Calculated results with some random noise added

When the Ta_Hf-Zr_Hf complex in polar orthorhombic HfO2 is calculated with approximate HSE06, the binding energy (positive if they attract) (Ta_Hf(+1) + Zr_Hf(0) → Ta_Hf–Zr_Hf(+1)) is -0.01 eV. When an extra Cu atom between lattice sites in the first coordination shell of the Mg_Al substitutional defect in α-Al2O3 is calculated with approximate HSE06 (remark: Mg_Al–Cu_i(+2) can rearrange into a lower defect; Mg_Al–Cu_i can rearrange into a lower defect), the energy lowering upon pairing, Mg_Al(-1) + Cu_i(+3) → Mg_Al–Cu_i(+2) is 2.05 eV. When a single F atom replacing C in the first coordination shell of a single O interstitial in 4H-SiC is calculated with approximate HSE06, the complex binding energy, F_C(+1) + O_i(0) → F_C–O_i(+1) is 5.23 eV. We ran approximate HSE06 on C on O's site next to F on O's site in α-quartz SiO2 (remark: C_O–F_O(0) has rearranged away from the named sites; the host may rearrange around F_O(0)) and found that its binding energy for all-neutral constituents is 4.59 eV. We ran approximate HSE06 on the nearest-neighbour pair of Li substituting for Ga and Fe substituting for Ga in β-Ga2O3 [C2/m] and found that its reaction energy gain for Fe_Ga(+1) + Li_Ga(+1) → Fe_Ga–Li_Ga(+2) is 0.17 eV. When Mn on Ga's site next to a vacancy of N in wurtzite GaN is calculated with approximate HSE06, the binding energy (positive if they attract) (Mn_Ga(-1) + v_N(0) → Mn_Ga–v_N(-1)) is 1.35 eV. When Be on Ga's site next to O on As's site in cubic GaAs is calculated with approximate HSE06 (remark: the host may rearrange around Be_Ga–O_As(-2); the host may rearrange around O_As(-1)), the complex binding energy with E_F at the conduction band's bottom is -0.03 eV. When the B_Si-Si_i pair in Si-I is calculated with approximate HSE06, the stabilization energy of the pair in B_Si(-1) + Si_i(0) → B_Si–Si_i(-1) is 1.04 eV.